Surrogate-model predictions

ML-predicted r²SCAN+rVV10 gives Fm-3m Rh(111) on P6/mmm YB2(11-20) a W_sep of 4.39 J/m².
ML-predicted r²SCAN+rVV10 predicts that P42/mnm RuO2(101) on Fm-3m ErSb(100) has a W_sep of 1.96 J/m².
ML-predicted r²SCAN+rVV10 predicts that BaGeF6(11-20) [R-3m] with a Re(0001) [P6_3/mmc] overlayer (remark: this method failed a lab check: work of separation) has a W_sep of 0.58 J/m².
ML-predicted r²SCAN+rVV10 gives Im-3m Nb(110) on Pbcn CaNb2O6(010) (remark: this method failed a lab check: work of separation) a W_sep of 2.02 J/m².
ML-predicted r²SCAN+rVV10 gives Li(110) [Im-3m] with a V3B2(201) [P4/mbm] overlayer a W_sep of 2.14 J/m².
ML-predicted r²SCAN+rVV10 gives Pm-3m ZrRh3(110) on Pn-3m Ag2O(110) (remark: this method failed a lab check: work of separation) a W_sep of 4.31 J/m².
ML-predicted r²SCAN+rVV10 gives Pm-3m Ti3AlC(100) on I4/mcm SrS2(112) (remark: this method failed a lab check: work of separation) a W_sep of 2.62 J/m².
ML-predicted r²SCAN+rVV10 gives ScTaO4(110) [P2/c] with a SiC(110) [F-43m] overlayer a W_sep of 2.14 J/m².
ML-predicted r²SCAN+rVV10 predicts that WSe2(0001) [P6_3/mmc] with a BiVO4(010) [C2/c] overlayer has a W_sep of 0.32 J/m².
ML-predicted r²SCAN+rVV10 predicts that P4/mmm MnPt(110) on P-6m2 MoC(11-20) has a W_sep of 3.65 J/m².
ML-predicted r²SCAN+rVV10 gives ZnF2(110) [P4_2/mnm] with a LiH(100) [Fm-3m] overlayer a W_sep of 1.04 J/m².
ML-predicted r²SCAN+rVV10 predicts that In2Si2O7(010) [C2/m] with a SrSn(001) [Cmcm] overlayer (remark: this method failed a lab check: work of separation) has a W_sep of 2.05 J/m².
ML-predicted r²SCAN+rVV10 gives Sr2Ta2O7(010) [Cmcm] with an AlAs(100) [F-43m] overlayer a W_sep of 1.16 J/m².
ML-predicted r²SCAN+rVV10 predicts that Ba3In2O6(001) [I4/mmm] with an AlSb(100) [F-43m] overlayer has a W_sep of 1.58 J/m².
ML-predicted r²SCAN+rVV10 gives Fm-3m Rb2SnCl6(111) on R-3m GeSb2Te4(0001) a W_sep of 0.23 J/m².
ML-predicted r²SCAN+rVV10 predicts that CuAlTe2(110) [I-42d] with a ThSe2(101) [Pnma] overlayer has a W_sep of 0.57 J/m².
ML-predicted r²SCAN+rVV10 predicts that ZnF2(100) [P4_2/mnm] with a PbS(100) [Fm-3m] overlayer has a W_sep of 0.41 J/m².
ML-predicted r²SCAN+rVV10 gives R-3m As(0001) on P213 PdGa(100) a W_sep of 0.91 J/m².
ML-predicted r²SCAN+rVV10 predicts that Fm-3m Pd(111) on P-3m1 PtTe2(0001) has a W_sep of 2.02 J/m².
ML-predicted r²SCAN+rVV10 predicts that SiC(111)A [F-43m] with a GaS(0001) [P6_3/mmc] overlayer has a W_sep of 0.71 J/m².
ML-predicted r²SCAN+rVV10 predicts that LaAlO3(10-14) [R-3c] with a Ta2AlC(0001) [P6_3/mmc] overlayer (remark: this method failed a lab check: work of separation) has a W_sep of 2.02 J/m².
ML-predicted r²SCAN+rVV10 gives NdS2(100) [P2_1/c] with a LaScO3(001) [Pnma] overlayer a W_sep of 1.15 J/m².
ML-predicted r²SCAN+rVV10 predicts that YSF(0001) [P6_3/mmc] with a Ta2C(0001) [P-3m1] overlayer (remark: this method failed a lab check: work of separation) has a W_sep of 1.27 J/m².
ML-predicted r²SCAN+rVV10 predicts that Fm-3m Rh(100) on P6/mmm LaGa2(0001) has a W_sep of 4.21 J/m².
ML-predicted r²SCAN+rVV10 predicts that LaN(100) [Fm-3m] with a Ba3TiS5(001) [I4/mcm] overlayer has a W_sep of 0.56 J/m².
ML-predicted r²SCAN+rVV10 gives KZnF3(100) [Pm-3m] with a Zr3AlN(001) [Cmcm] overlayer (remark: this method failed a lab check: work of separation) a W_sep of 1.89 J/m².
ML-predicted r²SCAN+rVV10 predicts that Ba2BiSbO6(11-20) [R-3] with a NbO(100) [Pm-3m] overlayer (remark: this method failed a lab check: work of separation) has a W_sep of 2.74 J/m².
ML-predicted r²SCAN+rVV10 predicts that CoGe(001) [C2/m] with a ScAl3(100) [Pm-3m] overlayer has a W_sep of 3.89 J/m².
ML-predicted r²SCAN+rVV10 predicts that MgI2(0001) [P-3m1] with a TiAl(001) [P4/mmm] overlayer (remark: this method failed a lab check: work of separation) has a W_sep of 0.42 J/m².
ML-predicted r²SCAN+rVV10 predicts that MgAl2Se4(0001) [R-3m] with a TiSe(10-10) [P6_3/mmc] overlayer (remark: this method failed a lab check: work of separation) has a W_sep of 0.22 J/m².
ML-predicted r²SCAN+rVV10 gives GeSe(001) [Pnma] with a PrAlO3(10-14) [R-3c] overlayer a W_sep of 0.51 J/m².
ML-predicted r²SCAN+rVV10 gives YB4(110) [P4/mbm] with a Nb3S4(11-20) [P6_3/m] overlayer a W_sep of 1.54 J/m².